# Approximate values from a learned model for real and hypothetical materials (not first-principles results)

Q: What does ML-DFT-r2SCAN give for monoclinic Bi$_{8}$NbTa$_{7}$O$_{32}$ (C2/c) (300 K)?
A: The lattice thermal conductivity without isotope scattering is 1.5 W m-1 K-1.

Task: estimate the ML-DFT-r2SCAN result for Sr2CaAlO4F (Fmmm) (at 300 K).
Answer: lattice thermal conductivity without isotope scattering 2.3 W m-1 K-1

Q: What does ML-r2SCAN+rVV10 give for Mg3MnS4 (P-43m)?
A: The isotopically pure average lattice thermal conductivity at room temperature (r2SCAN, BTE) is 20 W m-1 K-1.

Task: estimate the ML-r2SCAN+rVV10 result for NbTl3V2S9 (C2) (temperature: 300).
Answer: isotopically pure average lattice thermal conductivity at room temperature (r2SCAN, BTE) 0.4 W m-1 K-1

Task: estimate the ML-DFT-r2SCAN result for orthorhombic Mg$_{6}$RaBaO$_{8}$ (Cmmm) (300 K).
Answer: lattice thermal conductivity without isotope scattering 4 W m-1 K-1

Task: estimate the ML-DFT-r2SCAN result for ScHf2F11 (Ibam) (at 300 K).
Answer: lattice thermal conductivity without isotope scattering 1.6 W m-1 K-1

Task: estimate the ML-DFT-r2SCAN result for cubic Hg$_{2}$Al$_{6}$Rb$_{2}$Sb$_{3}$As$_{3}$P$_{2}$ (I$\bar{4}$3m) (temperature: 300).
Answer: isotopically pure average lattice thermal conductivity at room temperature (r2SCAN, BTE) 2.3 W m-1 K-1

Q: What does ML-r2SCAN+rVV10 give for orthorhombic InNaRb$_{2}$As$_{2}$ (Pna2$_{1}$) (300 K)?
A: The lattice thermal conductivity without isotope scattering is 1.0 W m-1 K-1.

Q: What does ML-DFT-r2SCAN give for RuSi3O8 (Pmmm) (temperature: 300)?
A: The isotopically pure average lattice thermal conductivity at room temperature (r2SCAN, BTE) is 50 W m-1 K-1.

Q: What does ML-DFT-r2SCAN give for Pb2La2MgTi3O12 (P1)?
A: The isotopically pure average lattice thermal conductivity at room temperature (r2SCAN, BTE) is 1.7 W m-1 K-1.

Task: estimate the ML-DFT-r2SCAN result for MgIn2Sb2S (Cmc21) (temperature: 300).
Answer: isotopically pure average lattice thermal conductivity at room temperature (r2SCAN, BTE) 5 W m-1 K-1

Task: estimate the ML-DFT-r2SCAN result for trigonal Ta$_{2}$LiNaSe$_{4}$ (P$\bar{3}$m1) (300 K).
Answer: lattice thermal conductivity without isotope scattering 7 W m-1 K-1

Q: What does ML-DFT-r2SCAN give for orthorhombic NiCaOSe (Pnma) (300 K)?
A: The lattice thermal conductivity without isotope scattering is 5 W m-1 K-1.

Task: estimate the ML-DFT-r2SCAN result for hexagonal Ga$_{4}$Ca$_{2}$Se$_{7}$O (P$\bar{6}$m2) (300 K).
Answer: lattice thermal conductivity without isotope scattering 2.4 W m-1 K-1

Task: estimate the ML-r2SCAN+rVV10 result for monoclinic NbTl$_{2}$KS$_{4}$ (Cm) (300 K).
Answer: lattice thermal conductivity without isotope scattering 0.4 W m-1 K-1

Task: estimate the ML-r2SCAN+U result for rhombohedral V$_{2}$Ni$_{2}$RaO$_{8}$ (R$\bar{3}$) (300 K).
Answer: lattice thermal conductivity without isotope scattering 4 W m-1 K-1

Q: What does ML-DFT-r2SCAN give for orthorhombic NbGaO$_{4}$ (Pnc2) (300 K)?
A: The lattice thermal conductivity without isotope scattering is 5 W m-1 K-1.

Task: estimate the ML-r2SCAN+U result for monoclinic MnMg$_{2}$SbO$_{6}$ (P2$_{1}$/m) (300 K).
Answer: lattice thermal conductivity without isotope scattering 6 W m-1 K-1

Task: estimate the ML-r2SCAN+rVV10 result for Zn2Cd2Cu2SnTe7 (I-4) (at 300 K).
Answer: lattice thermal conductivity without isotope scattering 4 W m-1 K-1

Q: What does ML-r2SCAN+rVV10 give for orthorhombic ordered BeTe$_{0.75}$S$_{0.25}$ (Pmm2) (300 K)?
A: The lattice thermal conductivity without isotope scattering is 47 W m-1 K-1.

Task: estimate the ML-DFT-r2SCAN result for monoclinic SrBOF$_{3}$ (P2$_{1}$/c) (300 K).
Answer: lattice thermal conductivity without isotope scattering 2.1 W m-1 K-1

Q: What does ML-DFT-r2SCAN give for LaY5N6 (P-1)?
A: The isotopically pure average lattice thermal conductivity at room temperature (r2SCAN, BTE) is 6 W m-1 K-1.

Q: What does ML-DFT-r2SCAN give for tetragonal RhTaO$_{4}$ (I4$_{1}$/amd) (300 K)?
A: The lattice thermal conductivity without isotope scattering is 18 W m-1 K-1.

Q: What does ML-r2SCAN+rVV10 give for cubic Sr$_{4}$SiAs$_{4}$ (P$\bar{4}$3n)?
A: The isotopically pure average lattice thermal conductivity at room temperature (r2SCAN, BTE) is 2.4 W m-1 K-1.